Estimates from a network trained on simulations for known or invented materials (not first-principles results).

compound; space group; case; functional; remark; result
Cu₂Zn₄Ti₄Sr₂N; P3m1, #156; -; ML-r²SCAN+rVV10; -; modulus of elasticity in shear 43 GPa
GaSb₀.₅As₀.₅/In₀.₅₆₂₅Al₀.₄₃₇₅As₀.₃₇₅P₀.₆₂₅ heterostructure (substrate: InP(001)); -; -; ML-HSE06+SOC; this method failed a lab check; valence band offset Ev(GaAs₀.₅Sb₀.₅) − Ev(In₀.₅₆₂₅Al₀.₄₃₇₅As₀.₃₇₅P₀.₆₂₅) 0.8 eV
Cu₃Au(111)/Y₂SiO₅(−111) (X2 oxyorthosilicate type) stack; -; -; ML-r²SCAN+rVV10; this method failed a lab check; W_sep 1.0 J m-2
Sc₂BaS₄; Cmcm, #63; -; ML-r2SCAN; -; electron effective mass 0.6 m₀
1L-WSSe (S side down) supported on NiTe₂; -; -; ML-r²SCAN+rVV10; -; unrelaxed separation energy per unit area 0.3 J m-2
Zn₄BeNa₆F₁₆; P4₂/mnm, #136; (100) facet, from the bulk band edges; ML-r2SCAN; -; IP 7.8 eV
Rh₂CoS₄; Fd-3m, #227; (100) facet; an ML model of the study of adsorption in HSE06+D4 (starting from r²SCAN+rVV10's structures); -; hydrogen adsorption energy E_ads at the HSE06-D4 level -0.5 eV
Rb₂Ca₂Sb₂O; I4/mmm, #139; -; ML-r2SCAN; -; estimated electronic band gap 0.0 eV